These calculated values have been blurred a little, so none is exact.

For the E_b (positive if bound) for neutral pair from neutral constituents for an Al substitutional next to a N substitutional in elemental silicon-I, the approximate HSE06 value is about 2.39 eV.
Within approximate r2SCAN+rVV10 with HSE06 band edges, the valence band offset E_v(Mo0.5W0.5Te2) − E_v(HfSe2) for HfSe2 on Mo0.5W0.5Te2 (remark: this method failed a lab check: barrier for holes) comes to 1.25 eV.
The approximate r2SCAN+rVV10 data give the work of separation for P63/mmc LiO(10-10) on Fm-3m Mg2Si(111) as about 1.53 J/m^2.
The approximate r2SCAN prediction for the substitutional impurity energy in the bulk of the silicon, referenced to the principal interfacial site of Tl in place of Ge or Si at the interface of Si0.75Ge0.25 on Si(110) (1.19×10¹⁴ per cm²) (remark: the alloy is an ordered stand-in) is about 0.1 eV.
Note that the approximate r2SCAN+rVV10 work of separation for BN(0001) [P63/mmc] grown on BaMg2Sb2(0001) [P-3m1] is 0.19 J/m^2.
With exchange and correlation described by approximate HSE06, the (-/2-) charge transition level below the CBM for an oxygen divacancy in corundum (aluminum(III) oxide) is 0.61 eV.
We report the approximate r2SCAN+rVV10 with HSE06 band edges conduction band offset E_c(InSe) − E_c(phosphorene) for an InSe/phosphorene heterobilayer as 0.15 eV.
The approximate PBE0 number for the (-/4-) charge transition level above the VBM of a Zr atom occupying a Hf lattice site next to a vacant Hf site in monoclinic hafnium(IV) oxide (P21/c, no. 14) (remark: the host may rearrange around Zr_Hf–v_Hf(-1); Zr_Hf–v_Hf(-4) may not be converged) is 2.79 eV.
The ΔE_seg (GaN bulk → interface) for Sb substituting for N at the Al0.25Ga0.75N/GaN(0001) heterointerface (impurity sheet density 2.85×10¹⁴ cm⁻²), according to approximate HSE06, is about -0.03 eV.
For a Ti atom occupying an Al lattice site next to an Y atom occupying an Al lattice site in wurtzite aluminium nitride (P63mc, no. 186), the (0/-) charge transition level above the VBM expected from approximate HSE06 is about 5.01 eV.
In approximate r2SCAN with HSE06 band edges, the E_F − E_v at the interface associated with NbSi2 on a Ga2AsSb(001) substrate (remark: this method failed a lab check: a barrier's change between two contacts on one III–V crystal; this method failed a lab check: a barrier's change between two nitrides or other such compounds on Si or Ge) is about 0.57 eV.
With exchange and correlation described by approximate r2SCAN+rVV10 with HSE06 band edges, the valence band offset E_v(SrTiO3) − E_v(Mg2Ge) for the SrTiO3(110) [Pm-3m]/Mg2Ge(111) [Fm-3m] interface is about -3.57 eV.
The approximate r2SCAN number for the lowest calculated energy vs. the NN pair (charge 0, separation 3.47 Å) of a C atom occupying a N lattice site next to a P atom occupying a Si lattice site in sinoite (disilicon dinitride oxide) is 1.08 eV.
For a B atom occupying a Be lattice site next to a vacant Be site in α-beryllium monoxide, we find the approximate HSE06 metastable (3-/4-) charge transition level above the VBM to be 9.72 eV.
For P21/c MoO2(10-1) on F-43m AlAs(110) (remark: this method failed a lab check: work of separation), the work of separation at the approximate r2SCAN+rVV10 level of theory is about 1.08 J/m^2.
Using approximate r2SCAN, we find that the unrelaxed W_sep for the amorphous HfO2/Hf3Sn interface (remark: a learned potential made the glass) is about 3.2 J/m^2.
